Estimates, from a fitted model

Each compound, then its ML-estimated volume per atom [Å³/atom]
SmH₅C₄SBr₂O₇ | 13.6
ZnCsCO₃F | 15.6
ZrYAs | 22
TlBF₆ | 13.7
Ag₆CdO₄ (Pnna) | 15.7
CoMn₆H₆N₈O₄ | 10.5
NbH₁₂SBr₃O₅ | 12.8
SnLiF₆ | 12.8
BiCuCl₅ | 26
CaNiPb | 22
K0.97Rb0.03MgH4SFO6 (P21/m) | 10.8
EuSrO₂ | 17.0
Dy2Zn2GeO7 | 12.5
CuHfSnS4 (Fd-3m) | 21
P₂SBiH₁₀I₄O₂ | 19.2
TaNa₃Br₈ | 30
Yb₃Al₃Ge₂Au | 20
BeSe9 | 27
GdNaBaSe₃ | 29
TiTe₄Tl₂Cd (I-42m) | 31
Rb₁.₆K₀.₄CuSO₄Br₂ | 22
ZnHfS₂ | 19.1
H₈NiC₂N₂O₃ | 8.6
Sr2DyCl7 | 27
Ti₆NdN₉ | 10.8
Ca₄Pb₃B₃Se₉F₅ | 22
CuBi₂ | 25
Ca3Ge2C4 (P21/c) | 17.6
RbAsS₂ | 29
calcium selenite | 14.2
CuBNa4ClO4 | 14.6
Pt₅H₆O₂N₂I₂ | 15.3